an ML model of a dielectric-dependent hybrid with spin–orbit coupling predicts that NaSbO3/CaHf0.5Sn0.5O3 on NaSbO3(001) (remark: this method failed a lab check) has a valence band offset ΔE_v (positive if lower in CaHf0.5Sn0.5O3) of -0.40 eV.
an ML model of a dielectric-dependent hybrid with spin–orbit coupling gives a β-Ga2O3/β-AlLaO3 heterostructure, (010) orientation, at the in-plane lattice constant of β-Ga2O3 (remark: this method failed a lab check) a valence band offset ΔE_v (positive if lower in β-AlLaO3) of -0.21 eV.
an ML model of a dielectric-dependent hybrid with spin–orbit coupling gives a β-Al1.25Ga0.75O3/β-Al0.5Ga1.5O3 heterostructure, (010) orientation, at the in-plane lattice constant of β-Al0.75Ga1.25O3 (remark: this method failed a lab check) a valence band offset ΔE_v (positive if lower in β-Al0.5Ga1.5O3) of -0.14 eV.
an ML model of a dielectric-dependent hybrid with spin–orbit coupling gives a PbHfO3/PbZr0.75Sn0.25O3 heterostructure, (001) orientation, at the in-plane lattice constant of KNbO3 (remark: this method failed a lab check) a valence band offset ΔE_v (positive if lower in PbZr0.75Sn0.25O3) of 0.07 eV.